All values below are estimates from a machine-learned model of what the named method would give, not calculations or measurements. Some random noise has been added.

Estimated association energy for neutral pair from neutral constituents (positive if bound) for the titanium–platinum complex (Ti_Be–Pt_i) in bromellite (beryllium oxide) (ML-estimated HSE): about 2.8 eV.
Evaluating the pairing energy (isolated neutral defects minus neutral pair, positive if bound) for the first-neighbour pair formed by an extra Au atom on the monolayer and Sr on the Mo sublattice in molybdenum disulfide monolayer with ML-estimated HSE gives 1.5 eV.
For the work of adhesion (energy per area to part the interface into relaxed surfaces, leaving the impurity where the energy is lower) of an overlayer of palladium(001) on iridium oxide (110) with a sheet density of 3.0e14 O atoms per cm² at the buried interface (remark: this method has passed no lab check, and failed one on pairs that react), ML-estimated r2SCAN+rVV10 yields 2.3 J m⁻².
For the relaxed work of separation (cost per unit area of detaching the film, with the impurity on the more favourable face) of hafnium carbide (001) coated with lanthanum(111), with 1.0e15 atoms/cm² of O at the boundary (remark: this method has passed no lab check, and failed one on pairs that react), ML-estimated r2SCAN+rVV10 yields about 1.8 J m⁻².
The entry for indium(101) bonded to pentatitanium trisilicide (10-10) with C at a dose of 8.8e14 cm^-2 in between (remark: this method has passed no lab check, and failed one on pairs that react) records the ML-estimated r2SCAN+rVV10 film-substrate work of separation (including relaxation, with the impurity remaining on the surface where it is more stable) as 0.4 J m⁻².
The ML-estimated HSE data give the pairing energy (> 0 is attractive) for neutral defects for the Cl interstitial next to substitutional Br (Clᵢ–Br_Si) in silicon as about 2.6 eV.
Checked the ML-estimated r2SCAN+rVV10 relaxed separation work (lower of the values for leaving the impurity on the film or on the substrate) for Nb-terminated niobium diboride (0001) covered first with O at a dose of 1.2e15 cm^-2 and then with lead(111) (remark: this method has passed no lab check, and failed one on pairs that react) and got 0.7 J m⁻².
When an extra S atom between lattice sites in the interfacial region of HfIr3/SiGe(110) (remark: an idealized interface) is treated with ML-estimated r²SCAN, the segregation energy (dopant energy at the best interface site minus that inside the semiconductor) is about -2.7 eV.
Using ML-estimated r²SCAN, we find that the segregation energy for an extra W atom between lattice sites located at the silicon(100)/YNi boundary (remark: an idealized interface) is -2.3 eV.
The predicted Eb (neutral defects, positive if bound) for the Ta-Te pair (Ta_i–Te_As) in B3 AlAs, using ML-estimated HSE, is about 0.1 eV.
